Properties predicted by machine learning (not calculations).

When monoclinic K₂B₁₂H₁₂ [#14] is calculated with ML-r2SCAN meta-GGA, the ε(0) is 4.29.
When the interface of InP₀.₄₃₇₅Sb₀.₅₆₂₅ with Al₀.₈₇₅Ga₀.₁₂₅Sb, coherently strained to (001)-oriented GaSb is calculated with ML-HSE06 with spin–orbit coupling (remark: this method failed a lab check), the ΔEv (InP₀.₄₃₇₅Sb₀.₅₆₂₅ relative to Al₀.₈₇₅Ga₀.₁₂₅Sb) is 0.15 eV.
We ran ML-HSE06 hybrid DFT on orthorhombic K₃TiF₇ [#20] and found that its electronic contribution to the dielectric constant is 2.03.
We ran ML-r2SCAN meta-GGA on a neutral Mn vacancy in orthorhombic AlCuMn [#62] (at the Mn-rich extreme) and found that its formation energy E_f is 1.15 eV.
We ran ML-r2SCAN+rVV10 on triclinic KAgOsCl₆ [#1] and found that its effective mass of holes is 4.2 m_e.
We ran ML-HSE06 hybrid DFT on triclinic RbTiF₃(111) [#2] (from the bulk band edges) and found that its ionisation energy is 2.97 eV.
When monoclinic SiC(010) [#8] is calculated with an ML model of the study of adsorption in HSE06 (starting from r2SCAN's structures), the HSE06 ΔE_ads(O) is 0.39 eV.
We ran ML-r2SCAN+rVV10 with HSE06 band edges on Pbcn FeAl3Si2(001) on P4mm PbTiO3(100) (remark: this method failed a lab check) and found that its barrier height ΦBn is 0.22 eV.
When hexagonal ZrPtAl(213̄0) [#189] is calculated with ML-DFT (PBEsol), the work function φ is 3.90 eV.
We ran ML-r2SCAN+rVV10 on Fm-3m InTe(110) on P63/mmc WSe2(0001) (remark: this method failed a lab check) and found that its work of interfacial separation is 0.28 J/m².
We ran ML-r2SCAN with HSE06's shift on amorphous Sb52As16Te32 (remark: a learned potential made the glass; this method failed a lab check) and found that its predicted optical gap E_opt from Tauc extrapolation is 0.35 eV.
When the interface of Mg₀.₂₅Zn₀.₇₅O with In₀.₃₁₂₅Al₀.₅₆₂₅Ga₀.₁₂₅N, coherently strained to (0001)-oriented GaN is calculated with ML-HSE06 with spin–orbit coupling (remark: this method failed a lab check), the ΔEc (In₀.₃₁₂₅Al₀.₅₆₂₅Ga₀.₁₂₅N relative to Mg₀.₂₅Zn₀.₇₅O) is -0.29 eV.
When the (102) surface of SrGa2Si2O8 [P21/c] (from the bulk band edges) is calculated with ML-r2SCAN meta-GGA, the ionisation energy is 7.60 eV.
When 1L-PbI₂/zirconium silicon telluride is calculated with ML-r2SCAN+rVV10, the work of adhesion W_adh for rigid separation is 0.19 J/m².
We ran ML-r2SCAN+U on orthorhombic CuFeO₃ [#65] and found that its plasma frequency ωp is 1.10 eV.
We ran ML-r2SCAN+rVV10 on triclinic Ca(HSO₄)₂ [#2] and found that its formation energy per atom is -1.78 eV atom⁻¹.
We ran ML-r2SCAN, quasi-harmonic to first order on tetragonal CuAuPd₂ [#82] and found that its mean linear thermal expansion coefficient at room temperature from r2SCAN is 14.3 ×10⁻⁶ K⁻¹.
We ran ML-DD-RSH-CAM on Sm replacing Cd in orthorhombic HgCdS₂ [#33] (remark: further charges may be stable; 4f levels left out) and found that its transition level ε(+/0) measured from the VBM is 1.70 eV.
When the (151) surface of monoclinic Zn₃(GaO₃)(AsO₄) [#8] is calculated with ML-r2SCAN meta-GGA, the surface formation energy is 0.94 J/m².
We ran ML-r2SCAN+rVV10 with HSE06 band edges on monolayer SnSe2 on Ti3C2Cl2 (remark: this method failed a lab check) and found that its barrier height ΦBn is 0.19 eV.
When the Pd₃S(001)/thorium tetrachloride (101) contact is calculated with ML-r2SCAN+rVV10 with HSE06 band edges (remark: this method failed a lab check), the barrier height ΦBn is 1.59 eV.
When bismuth telluride (0001) covered by GST124(0001) is calculated with ML-r2SCAN+rVV10 with HSE06 band edges, the ΔEv (GeSb₂Te₄ relative to Bi₂Te₃) is 0.68 eV.
When Cl replacing Se in monoclinic RbBSe₃ [#14] (optimal growth conditions for forming the defect) is calculated with ML-r2SCAN+rVV10 with HSE06 band edges (remark: further charges may be stable), the E_form (EF at midgap) is 1.33 eV.
When As and Ge on each other's sites in GeAs2 [Pbam] (charge: 0) is calculated with ML-r2SCAN+rVV10, the energy cost of swapping two nearby atoms is 0.70 eV.